ML-r²SCAN+rVV10 predicts that AgSrTeI [R-3m, no. 166] has an estimated E_gap of 2.1 eV.

ML-r²SCAN+U predicts that BiCr2LaBa2O8 [Pmmm, no. 47] has an estimated E_gap of 0.9 eV.

ML-r²SCAN predicts that Dy6Si8Sn7Ge7 [P4_322, no. 95] (remark: 4f levels left out) has an estimated E_gap of 0.0 eV.

ML-r²SCAN predicts that UAsS [P4/nmm, no. 129] has an estimated E_gap of 0.0 eV.

ML-r²SCAN gives strontium molybdate(VI) [Cmcm, no. 63] an estimated E_gap of 4.5 eV.

ML-r²SCAN gives the barium calcium cobalt silicide BaCaCo4Si4 [P2_1/m, no. 11] an estimated E_gap of 0.0 eV.

ML-r²SCAN+rVV10 predicts that AuLa4TeSe2 [P2/m, no. 10] has an estimated E_gap of 0.0 eV.

ML-r²SCAN gives the yttrium rhodium gold nitride Y5RhAu2N [Cmc2_1, no. 36] an estimated E_gap of 0.0 eV.

ML-r²SCAN+U predicts that the strontium calcium yttrium fluoride SrCaYF9 [P4/mbm, no. 127] has an estimated E_gap of 1.2 eV.

ML-r²SCAN gives CoAuIr4 [Cmc21] an estimated E_gap of 0.0 eV.

ML-r²SCAN predicts that CsTlZrF6 [P312] has an estimated E_gap of 5.6 eV.

ML-r²SCAN predicts that Au4Ga4ZnAlBa2 [Cm, no. 8] has an estimated E_gap of 0.0 eV.